Ba2La2MnTe2O12 (R-3) by ML-r2SCAN+U and HSE06 => electronic permittivity 3.87